Machine-learning estimates, not calculations

With surrogate r2SCAN+rVV10, we obtain for BiVO₄ (110) (C2/c) on a CaZn₂As₂ (101̄1) (P3̄m1) substrate a work of separation W_sep of 0.7 J/m2.

Calculations on SrZrO₃ (001) (Pnma) on a RbCl (110) (Fm3̄m) substrate with surrogate r2SCAN+rVV10 yield a work of separation W_sep of 0.5 J/m2.

Calculations on the Au (001)/MoN-terminated MoN (112̄0) interface with surrogate r2SCAN+rVV10 (remark: this method has passed no lab check, and failed one on pairs that react) yield a work of separation W_sep of 2.6 J/m2.

Calculations on Nb₂Se (001) (C2/m) on a CuGaO₂ (112̄0) (R3̄m) substrate with surrogate r2SCAN+rVV10 (remark: this method failed a lab check: work of separation) yield a work of separation W_sep of 1 J/m2.

With surrogate r2SCAN+rVV10, we obtain for the Li (110)/Re-terminated ReB₂ (0001) interface (remark: this method has passed no lab check, and failed one on pairs that react) a work of separation W_sep of 2.3 J/m2.

With surrogate r2SCAN+rVV10, we obtain for P4/mmm TiAl(110) on R-3m AgScO2(01-12) (remark: this method failed a lab check: work of separation) a work of separation W_sep of 2.1 J/m2.

Calculations on Mo (110) (Im3̄m) on a Nb₃Au (111) (Pm3̄n) substrate with surrogate r2SCAN+rVV10 yield a work of separation W_sep of 4.4 J/m2.

Calculations on Ca₂Ge (100) (Pnma) on a BaZrN₂ (001) (P4/nmm) substrate with surrogate r2SCAN+rVV10 yield a work of separation W_sep of 1.1 J/m2.

Calculations on Ti₂GaC (0001) (P6₃/mmc) on a Hf₅Ge₃ (101̄0) (P6₃/mcm) substrate with surrogate r2SCAN+rVV10 yield a work of separation W_sep of 4.2 J/m2.

Calculations on PrCd (111) (Pm3̄m) on a LaSb (100) (Fm3̄m) substrate with surrogate r2SCAN+rVV10 yield a work of separation W_sep of 1.3 J/m2.

With surrogate r2SCAN+rVV10, we obtain for NbTe₄ (111) (P4/mcc) on an Os (101̄1) (P6₃/mmc) substrate a work of separation W_sep of 2.6 J/m2.

With surrogate r2SCAN+rVV10, we obtain for Pd (110) (Fm3̄m) on a HfMo₂ (110) (Fd3̄m) substrate a work of separation W_sep of 5.6 J/m2.